Estimated by a model fitted to DFT

When Fm-3m RbI(100) on P4/nmm LaSF(001) is calculated with ML-estimated r²SCAN+rVV10, the work of separation is 0.22 J/m².